Machine-learning estimates, not calculations

Within surrogate r2SCAN+rVV10, Pm-3m LiTl(110) on P42/mnm ZnSb2O6(101) (remark: this method failed a lab check: work of separation) is found to have an interface separation energy of 2.17 J m⁻².

Within surrogate r2SCAN+rVV10, hexagonal Cr2AlC(0001) on an orthorhombic SrH2(100) substrate (remark: this method failed a lab check: work of separation) is found to have an interface separation energy of 2.01 J m⁻².

Within surrogate r2SCAN+rVV10, cubic TaRuSb(110) on a cubic TmNiSb(110) substrate is found to have an interface separation energy of 3.68 J m⁻².

Cmcm ZrSi(010) on R-3m RbNdS2(10-11) was studied in surrogate r2SCAN+rVV10 (remark: this method failed a lab check: work of separation), where its interface separation energy equals 0.38 J m⁻².